Surrogate-model predictions.

Calculations on K2 O7 Sm2 Tc1 [Fdd2] with ML-r²SCAN yield a Debye temperature of the mean phonon frequency of 572 K.

With ML-r²SCAN, we obtain for Bi1 F5 Rb2 [Pnma] a Debye temperature of the mean phonon frequency of 326 K.

Calculations on Rb2SeBr4 [I4/mmm] with ML-r2SCAN+rVV10 yield a Debye temperature of the mean phonon frequency of 170 K.

Calculations on Al4 Ca1 Hg1 O8 [P2_1/c] with ML-r²SCAN yield a Debye temperature of the mean phonon frequency of 820 K.

Calculations on Sb1 Sn1 Te3 [R-3] with ML-r2SCAN+rVV10 yield a Debye temperature of the mean phonon frequency of 171 K.

With ML-r²SCAN, we obtain for C11H10ClCuN3O2 [P-1] a Debye temperature of the mean phonon frequency of 2103 K.

Calculations on N2 O3 Zr3 [Cm] with ML-r²SCAN yield a Debye temperature of the mean phonon frequency of 711 K.

Calculations on Th5N6F2 [R-3m] with ML-r²SCAN yield a Debye temperature of the mean phonon frequency of 535 K.

With ML-r2SCAN+U, we obtain for Cu3 Fe4 S12 Y1 [Pm] a Debye temperature of the mean phonon frequency of 491 K.

With ML-r²SCAN, we obtain for CrZnAg [F-43m] a Debye temperature of the mean phonon frequency of 271 K.

Calculations on O15 Ra6 Si3 Ta1 Tl1 [P-1] with ML-r²SCAN yield a Debye temperature of the mean phonon frequency of 640 K.

With ML-r²SCAN, we obtain for Be2 Ca1 N6 [Fmm2] a Debye temperature of the mean phonon frequency of 1110 K.

Calculations on Cd1 Cu2 S1 Se3 Si1 [Cm] with ML-r²SCAN yield a Debye temperature of the mean phonon frequency of 343 K.

Calculations on Cu7Fe10TcO24 [C2/m] with ML-r²SCAN yield a Debye temperature of the mean phonon frequency of 663 K.

With ML-r²SCAN, we obtain for Cd3 Ge3 O18 P2 Zn4 [P3_221] a Debye temperature of the mean phonon frequency of 775 K.

Calculations on Cu4 Se4 Zr1 [I-42m] with ML-r2SCAN+rVV10 yield a Debye temperature of the mean phonon frequency of 279 K.

Calculations on SrSnTeO6 [P312] with ML-r²SCAN yield a Debye temperature of the mean phonon frequency of 717 K.

Calculations on ZnMg4O5 [C2/m] with ML-r2SCAN+U yield a Debye temperature of the mean phonon frequency of 718 K.

Calculations on Ca1 Ga1 N1 O1 [Pmc2_1] with ML-r²SCAN yield a Debye temperature of the mean phonon frequency of 666 K.

With ML-r2SCAN+rVV10, we obtain for C1 O4 Zn2 [Fddd] a Debye temperature of the mean phonon frequency of 934 K.

Calculations on Al2 Ca2 F12 Fr1 Na1 [P-31c] with ML-r²SCAN yield a Debye temperature of the mean phonon frequency of 563 K.

With ML-r²SCAN, we obtain for Al2 Ni1 Tb1 [Cmcm] a Debye temperature of the mean phonon frequency of 392 K.

With ML-r2SCAN+rVV10, we obtain for Bi1 Ga1 Se5 Sr2 [Cmc2_1] a Debye temperature of the mean phonon frequency of 237 K.